Properties predicted by machine learning for materials that may not exist (not calculations)

1. amorphous SiO2/HfO2 gate stack with 50% B–50% Ra oxide dipole layer: ML-r2SCAN (remark: a learned potential made the glass; this method failed a lab check; the HfO2 is largely crystalline) Vth change -0.931 V
2. amorphous SiO2–HfO2 dielectric stack whose niobium oxide interlayer contains 3.6×10¹⁴ cations per square centimetre: ML-r2SCAN (remark: a learned potential made the glass; this method failed a lab check; the HfO2 is largely crystalline) Vth change -0.238 V